ML-r²SCAN gives the (103) surface of ZrPdPt2 (space group P4/mmm) a work function of 4.57 eV.
ML-r²SCAN predicts that a (0 0 1)-oriented surface of Au$_5$CdAs (space group P4/mmm) has a work function of 5.00 eV.
ML-r²SCAN gives a (1 1 0)-oriented surface of Th$_3$Mg$_2$Ru (space group Cmmm) a work function of 3.20 eV.
ML-r²SCAN predicts that a (1 0 0)-oriented surface of PrPSe (space group P4/nmm) has a work function of 4.02 eV.
ML-r²SCAN predicts that the (110) surface of Sc4Ag3Pd3 (space group P4/mmm) has a work function of 3.82 eV.
ML-r²SCAN gives a (0 0 1)-oriented surface of GdRh$_2$B$_2$C (space group I4/mmm) a work function of 3.48 eV.
ML-r²SCAN predicts that the (10-2) surface of NaSnBi3 (space group P21/m) has a work function of 3.77 eV.
ML-r²SCAN gives the (001) surface of Rh5Pt7 (space group C2/m) a work function of 5.28 eV.